Sr₃Ga₃SbSi₂O₁₄ in #150, Alᵢ defect; ML-r2SCAN, against HSE06's band edges; defect's deepest level, from the nearer band edge: 1.8 eV